A fitted model's guesses for possibly hypothetical materials

BaCu(GeO$_{3}$)F$_{2}$ (space group Pbcm) was studied in ML-r2SCAN and HSE06, where its ε$_{∞}$ equals 3.04.
Pb$_{3}$Sn$_{7}$O$_{20}$ (space group Cmmm) was studied in ML-r2SCAN, where its enthalpy of formation equals -1.58 eV/atom.